Estimates for ideal, clean interfaces

{"formula": "hcp Os(10-10)/L-Mg2NF(001) interface", "xc": "estimated r2SCAN+rVV10", "remark": "this method failed a lab check: work of separation", "work of separation (WoS) [J/m^2]": 2.04}
{"formula": "orthorhombic Ca3SiO(001)/tetragonal SnO2(100) interface", "xc": "estimated r2SCAN+rVV10", "work of separation (WoS) [J/m^2]": 1.87}
{"formula": "P-3m1 Ta2C(0001) on P63mc ZnO(0001)A", "xc": "estimated r2SCAN+rVV10", "remark": "this method failed a lab check: work of separation", "work of separation (WoS) [J/m^2]": 4.28}
{"formula": "δ-Ni2Si(001)/tetragonal Ti3Ge(110) interface", "xc": "estimated r2SCAN+rVV10", "work of separation (WoS) [J/m^2]": 3.86}
{"formula": "β′-TaRu(101)/antifluorite Rh2P(110) interface", "xc": "estimated r2SCAN+rVV10", "work of separation (WoS) [J/m^2]": 4.32}
{"formula": "La(001)/Hf-terminated aluminium diboride-type HfB2(0001)", "xc": "estimated r2SCAN+rVV10", "remark": "this method has passed no lab check, and failed one on pairs that react", "interfacial cleavage energy [J/m^2]": 2.6}
{"formula": "cubic FeCo(110)/hexagonal InGaO3(11-20) interface", "xc": "estimated r2SCAN+rVV10", "remark": "this method failed a lab check: work of separation", "work of separation (WoS) [J/m^2]": 2.04}
{"formula": "AgMg(110)/berlinite-type GaPO4(01−12)", "xc": "estimated r2SCAN+rVV10", "remark": "this method failed a lab check: a work of adhesion's change between two substrates", "interfacial cleavage energy [J/m^2]": 1.35}